Surrogate-model predictions

formula  method  remark  result
cubic SmRh(110)/orthorhombic AgCd2GaS4(100)  estimated r2SCAN+rVV10  this method failed a lab check: work of separation  work of interfacial separation 1.87 J/m^2
orthorhombic HfSi2(010)/cubic Ge(100)  estimated r2SCAN+rVV10  this method failed a lab check: work of separation  work of interfacial separation 2.31 J/m^2
hexagonal BeO(11-20)/cubic RbCl(110)  estimated r2SCAN+rVV10  -  work of interfacial separation 0.38 J/m^2
orthorhombic Y4C5(010)/cubic V3Si(110)  estimated r2SCAN+rVV10  -  work of interfacial separation 4.32 J/m^2
AgMg(110) on MoC(10−11) (tungsten carbide structure)  estimated r2SCAN+rVV10  this method has passed no lab check, and failed one on pairs that react  work of separation (WoS) 2.46 J/m^2
orthorhombic Pd7Se4(100)/cubic YAg(110)  estimated r2SCAN+rVV10  -  work of interfacial separation 3.18 J/m^2
Y(0001) bonded to C-terminated Ti3AlC(111)  estimated r2SCAN+rVV10  this method has passed no lab check, and failed one on pairs that react  work of separation (WoS) 3.43 J/m^2
rhombohedral BaTiO3(11-20)/orthorhombic Ag2SO4(011)  estimated r2SCAN+rVV10  -  work of interfacial separation 1.33 J/m^2
P63/mmc NiAs(10-11) on R-3m LiPb(10-11)  estimated r2SCAN+rVV10  -  work of interfacial separation 1.81 J/m^2
P4/nmm TaMoN(001) on R-3m Ti8C5(01-12)  estimated r2SCAN+rVV10  -  work of interfacial separation 4.22 J/m^2
rhombohedral GeTe(11-20)/tetragonal AgGaSe2(101)  estimated r2SCAN+rVV10  -  work of interfacial separation 0.44 J/m^2
cubic LaAlO3(110)/orthorhombic YCrO3(001)  estimated r2SCAN+rVV10  -  work of interfacial separation 3.65 J/m^2
hexagonal YCu5(10-10)/cubic NaF(100)  estimated r2SCAN+rVV10  this method failed a lab check: work of separation  work of interfacial separation 0.68 J/m^2
cubic LaH2(111)/tetragonal Ba2ZnN2(101)  estimated r2SCAN+rVV10  this method failed a lab check: work of separation  work of interfacial separation 1 J/m^2
tetragonal W5Si3(110)/tetragonal TiAl3(101)  estimated r2SCAN+rVV10  -  work of interfacial separation 3.69 J/m^2
hexagonal La(0001)/monoclinic Cu6Sn5(100)  estimated r2SCAN+rVV10  -  work of interfacial separation 2.33 J/m^2
W(100) [Pm-3n]/orthorhombic SrCaSn(100)  estimated r2SCAN+rVV10  this method failed a lab check: work of separation  work of interfacial separation 2.33 J/m^2
Fm-3m Ni(111) on Fddd TiSi2(010)  estimated r2SCAN+rVV10  -  work of interfacial separation 3.92 J/m^2
I4/mcm CoSn2(100) on Pm-3m ThTe(110)  estimated r2SCAN+rVV10  -  work of interfacial separation 1.68 J/m^2
Ima2 Ba2In2O5(100) on P-4m2 InGaSb2(112) [zincblende (110)]  estimated r2SCAN+rVV10  -  work of interfacial separation 1.99 J/m^2
Cmcm YGe(010) on P63/mmc NiSb(10-10)  estimated r2SCAN+rVV10  -  work of interfacial separation 1.64 J/m^2
cubic Ir(110)/rhombohedral LaCuO3(11-20)  estimated r2SCAN+rVV10  -  work of interfacial separation 3.18 J/m^2
cubic TaIr3(111)/cubic ZrMo2(111)  estimated r2SCAN+rVV10  -  work of interfacial separation 5.9 J/m^2
hexagonal Zr5Al3C(10-10)/hexagonal Ta2AlC(0001)  estimated r2SCAN+rVV10  -  work of interfacial separation 4.42 J/m^2
orthorhombic TaB(111)/monoclinic SrBi2O4(100)  estimated r2SCAN+rVV10  this method failed a lab check: work of separation  work of interfacial separation 1.14 J/m^2
C2/m TiO(20-1) on I4/mmm Gd2BiO2(001)  estimated r2SCAN+rVV10  -  work of interfacial separation 2.44 J/m^2
cubic TiPtGe(100)/cubic Cu3TaTe4(100)  estimated r2SCAN+rVV10  -  work of interfacial separation 1.67 J/m^2
cubic ZrO2(111)/cubic CsH(100)  estimated r2SCAN+rVV10  -  work of interfacial separation 0.32 J/m^2
P63/mmc Re(10-10) on Pnnm CrB4(100)  estimated r2SCAN+rVV10  -  work of interfacial separation 5.61 J/m^2
P-62m Yb3Si5(10-11) on Fm-3m LiCl(100)  estimated r2SCAN+rVV10  this method failed a lab check: work of separation  work of interfacial separation 0.53 J/m^2
tetragonal CuAu(001)/orthorhombic K2PtS2(001)  estimated r2SCAN+rVV10  this method failed a lab check: work of separation  work of interfacial separation 0.46 J/m^2
monoclinic Sr2Ru3O10(100)/trigonal CaMg2N2(10-11)  estimated r2SCAN+rVV10  this method failed a lab check: work of separation  work of interfacial separation 1.3 J/m^2